* film of ScRh3(100) on La2O2Te(101): ML-r2SCAN+rVV10 (remark: this method failed a lab check) ideal work of separation 1.54 J/m²